## La0.37N0.26H0.37 glass (density 1.867 g/cm³)
ML-r²SCAN+rVV10 results
remark: a learned potential made the glass
formation energy: -1.3 eV/atom

## Ta0.65Se0.35 glass
ML-r²SCAN+rVV10 results
remark: a learned potential made the glass
formation energy: -0.4 eV/atom